ML-DFT-r2SCAN gives Mn3CoRu28 (R-3) (remark: without LO-TO splitting) a highest Γ-point phonon frequency of 261 1/cm. ML-r2SCAN+rVV10 predicts that Ga2TiF6 (P4_2/mnm) has a ΔE_f of -2.81 eV per atom.